Calculated results with some random noise added

cubic Sc2O3 [Ia-3], N on O's site next to a vacancy of Sc; approximate HSE06; (+1/0) defect level above the top of the valence band: 2.39 eV